{"compound": "F9 K3 Na1 Zn2", "space_group": "#164", "method": "ML-r2SCAN", "650 nm reflectance [%]": 5}
{"compound": "P1 S3 Y1", "space_group": "#11", "method": "ML-r²SCAN shifted to the HSE06 gap+SOC", "direct-transition absorption onset at α = 1 × 10⁴ cm⁻¹ [eV]": 2.2}